Estimates for ideal, clean interfaces

CuZn(110) on W2C(101) (ζ-Fe2N structure) by ML-predicted r²SCAN+rVV10 (remark: this method has passed no lab check, and failed one on pairs that react) => work of interfacial separation per unit area 3.05 J m-2
P-31c Ti3O(0001) on R3m RbIO3(11-20) by ML-predicted r²SCAN+rVV10 (remark: this method failed a lab check: work of separation) => interface separation energy 7.06 J m-2
Ti(0001)/ZrSiSe(001) interface by ML-predicted r²SCAN+rVV10 => interface separation energy 2.61 J m-2
CoPt(101)/Li(110) interface by ML-predicted r²SCAN+rVV10 => interface separation energy 2.69 J m-2
Nb₂B₃(010)/ScB₂(0001) interface by ML-predicted r²SCAN+rVV10 => interface separation energy 5.49 J m-2
P63/mmc Ru2B3(10-12) on Pm-3m SrHg(100) by ML-predicted r²SCAN+rVV10 => interface separation energy 2.56 J m-2
PtCoO₂(0001)/Cr₂AlC(0001) interface by ML-predicted r²SCAN+rVV10 => interface separation energy 7.48 J m-2
Ta₂Si(112)/SnSb₂Te₄(0001) interface by ML-predicted r²SCAN+rVV10 (remark: this method failed a lab check: work of separation) => interface separation energy 2.13 J m-2
FePt(101)/NiGe(001) interface by ML-predicted r²SCAN+rVV10 => interface separation energy 2.67 J m-2
TaN(112̄0) (P6̄2m)/ZnTe(100) interface by ML-predicted r²SCAN+rVV10 (remark: this method failed a lab check: work of separation) => interface separation energy 0.58 J m-2
In(001)/LaVO₄(010) interface by ML-predicted r²SCAN+rVV10 (remark: this method failed a lab check: work of separation) => interface separation energy 0.42 J m-2
Gd₂BiO₂(001)/YScO₃(001) interface by ML-predicted r²SCAN+rVV10 (remark: this method failed a lab check: work of separation) => interface separation energy 1.82 J m-2
ZnIn₂Te₄(001)/Nb₂O₅(001) interface by ML-predicted r²SCAN+rVV10 => interface separation energy 0.32 J m-2
B₆O(011̄2)/SrMnO₃(100) interface by ML-predicted r²SCAN+rVV10 => interface separation energy 3.59 J m-2
Pm-3m ZrRh3(111) on Pm-3m ScPt3(111) by ML-predicted r²SCAN+rVV10 => interface separation energy 4.94 J m-2
Fm-3m Fe3Al(110) on Pnnm PtGe2(110) by ML-predicted r²SCAN+rVV10 => interface separation energy 2.53 J m-2
SrS₂(112)/cubic CuI(110) interface by ML-predicted r²SCAN+rVV10 => interface separation energy 1.01 J m-2
I4/mcm Pt3Ge(101) on Fm-3m Tl2PtCl6(100) by ML-predicted r²SCAN+rVV10 (remark: this method failed a lab check: work of separation) => interface separation energy 0.59 J m-2
Bi₂O₂S(021)/Cu₂S(102) interface by ML-predicted r²SCAN+rVV10 => interface separation energy 0.82 J m-2
MgAu(110)/MoSi₂(110) interface by ML-predicted r²SCAN+rVV10 => interface separation energy 2.25 J m-2
CaS(100)/NdOCl(001) interface by ML-predicted r²SCAN+rVV10 => interface separation energy 0.75 J m-2
LiPb(101̄1)/Sm₂O₂S(0001) interface by ML-predicted r²SCAN+rVV10 (remark: this method failed a lab check: work of separation) => interface separation energy 0.88 J m-2
Y₅Si₃(0001)/Be(0001) interface by ML-predicted r²SCAN+rVV10 => interface separation energy 2.14 J m-2
YB₄(100)/orthorhombic perovskite BaTiO₃(010) interface by ML-predicted r²SCAN+rVV10 (remark: this method failed a lab check: work of separation) => interface separation energy 1.13 J m-2
4H SiC(0001)A on Pn-3m Cu2O(111) by ML-predicted r²SCAN+rVV10 => interface separation energy 2.83 J m-2
monoclinic Al₂O₃(100)/BaGeF₆(011̄2) interface by ML-predicted r²SCAN+rVV10 => interface separation energy 0.58 J m-2
AgI(111)A/InS(010) interface by ML-predicted r²SCAN+rVV10 => interface separation energy 0.36 J m-2
Pd(111)/LaH₂(111) interface by ML-predicted r²SCAN+rVV10 => interface separation energy 3.56 J m-2
NaTmS₂(0001)/YNbO₄(010) interface by ML-predicted r²SCAN+rVV10 => interface separation energy 0.42 J m-2
Bi₂Al₄O₉(010)/LiNbO₂(0001) interface by ML-predicted r²SCAN+rVV10 => interface separation energy 0.75 J m-2
TiTc(100)/ThNiSn(100) interface by ML-predicted r²SCAN+rVV10 (remark: this method failed a lab check: work of separation) => interface separation energy 3.22 J m-2
Mo(111)/In₆S₇(001) interface by ML-predicted r²SCAN+rVV10 (remark: this method failed a lab check: work of separation) => interface separation energy 2.7 J m-2